## Mg2H6BaN8O4 (C2/c)
ML-r2SCAN and r2SCAN+rVV10 results
ionic permittivity: 4.3

## strontium yttrium scandium selenide (Sr<sub>3</sub>Y<sub>4</sub>Sc<sub>2</sub>Se<sub>12</sub>) (P-1, no. 2)
ML-r2SCAN results
ionic permittivity: 10

## KZnSeF (P6<sub>3</sub>mc, no. 186)
ML-r2SCAN+U and HSE06 results
ionic permittivity: 3.7

## CaScGa3S7 (P21)
ML-r2SCAN results
ionic permittivity: 7